# Neural-network predictions (not calculations)

According to ML-r2SCAN, trigonal PdBaF₆ (#163) has an effective hole mass parallel to the ab plane of 11.3 m_0.
At the ML-r2SCAN+rVV10 level, Ca3Sr3Sb2N2 (P63/mmc) shows an effective hole mass parallel to the ab plane of 0.63 m_0.